Machine-learning estimates, not calculations

We ran ML-estimated r2SCAN+rVV10 on a film of KNbO$_{3}$(010) on Sb$_{2}$S$_{3}$(100) and found that its work of separation is 0.47 J/m^2.
When a film of FePt(001) on PtSn$_{2}$(111) is calculated with ML-estimated r2SCAN+rVV10, the work of separation is 2.44 J/m^2.
We ran ML-estimated r2SCAN+rVV10 on a film of LaRh(010) on CaF$_{2}$(110) (remark: this method failed a lab check: work of separation) and found that its work of separation is 0.96 J/m^2.
We ran ML-estimated r2SCAN+rVV10 on a film of Ga(100) on CaI$_{2}$(0001) (remark: this method failed a lab check: work of separation) and found that its work of separation is 0.28 J/m^2.
We ran ML-estimated r2SCAN+rVV10 on a film of Co$_{2}$MnSi(110) on PrOI(001) (remark: this method failed a lab check: work of separation) and found that its work of separation is 0.33 J/m^2.
When a film of TiTe$_{2}$(0001) on In$_{2}$Si$_{2}$O$_{7}$(110) is calculated with ML-estimated r2SCAN+rVV10 (remark: this method failed a lab check: work of separation), the work of separation is 0.41 J/m^2.
We ran ML-estimated r2SCAN+rVV10 on P63/mmc Hf(10-11) on I4/mmm Pt2Si(100) and found that its work of separation is 4.62 J/m^2.
When a film of ZrPtGe(001) on FePt(100) is calculated with ML-estimated r2SCAN+rVV10, the work of separation is 3.84 J/m^2.
When a film of TaN(11$\bar{2}$0) (P$\bar{6}$2m) on TaIr$_{3}$(100) is calculated with ML-estimated r2SCAN+rVV10, the work of separation is 3.89 J/m^2.
When a film of Zr(0001) on NaN$_{3}$(01$\bar{1}$2) is calculated with ML-estimated r2SCAN+rVV10 (remark: this method failed a lab check: work of separation), the work of separation is 0.97 J/m^2.
When a film of LaRh(001) on Ni$_{2}$Si(001) is calculated with ML-estimated r2SCAN+rVV10, the work of separation is 3.27 J/m^2.
When the interface between Cr(110) and GeO$_{2}$(100) (rutile type) is calculated with ML-estimated r2SCAN+rVV10 (remark: this method failed a lab check: a work of adhesion's change between two substrates), the work of separation is 3.62 J/m^2.
We ran ML-estimated r2SCAN+rVV10 on Mg(0001) on N-ended Ta2N(11−21) (ε-Fe2N structure) (remark: this method has passed no lab check, and failed one on pairs that react) and found that its work of separation is 1.98 J/m^2.
When a film of TaN(10$\bar{1}$1) (P$\bar{6}$2m) on Na(110) is calculated with ML-estimated r2SCAN+rVV10, the work of separation is 1.28 J/m^2.
We ran ML-estimated r2SCAN+rVV10 on the interface between Hf(0001) and W5Si3-type Mo$_{5}$Si$_{3}$(101) (remark: this method has passed no lab check, and failed one on pairs that react) and found that its work of separation is 4.48 J/m^2.
We ran ML-estimated r2SCAN+rVV10 on a film of cubic ZnS(110) on LuNbO$_{4}$(010) and found that its work of separation is 0.49 J/m^2.
When a film of HfGe$_{2}$(010) on Mo$_{2}$B(001) is calculated with ML-estimated r2SCAN+rVV10, the work of separation is 4.56 J/m^2.
When a film of ZrSiSe(001) on Cu$_{3}$Au(100) is calculated with ML-estimated r2SCAN+rVV10, the work of separation is 1.52 J/m^2.
When Fd-3m HfMo2(111) on P213 CoSi(111) is calculated with ML-estimated r2SCAN+rVV10, the work of separation is 4.86 J/m^2.
When a film of Nb$_{5}$Se$_{4}$(100) on ScPt(110) is calculated with ML-estimated r2SCAN+rVV10, the work of separation is 1.06 J/m^2.
We ran ML-estimated r2SCAN+rVV10 on a film of Pd$_{4}$Se(100) on PtSb(10$\bar{1}$0) and found that its work of separation is 2.7 J/m^2.
We ran ML-estimated r2SCAN+rVV10 on Fm-3m Co2FeAl(110) on Pm-3m ThRh3(111) and found that its work of separation is 3.86 J/m^2.
When a film of K$_{3}$OI(110) on triclinic HfZrO$_{4}$(001) [baddeleyite (001)] is calculated with ML-estimated r2SCAN+rVV10, the work of separation is 0.4 J/m^2.
When a film of ZrGe(110) on HfSiS(001) is calculated with ML-estimated r2SCAN+rVV10, the work of separation is 0.76 J/m^2.